Rough figures, taken from calculations and perturbed at random

{"compound": "monoclinic HfO2", "system": "Ba_Hf substitution", "method": "approximate HSE06", "remark": "the host may rearrange around Ba_Hf(+1); a lower state of Ba_Hf(+1) may be missing; the host may rearrange around Ba_Hf(0)", "location of ε(+1/0) above the valence band edge [eV]": 0.7}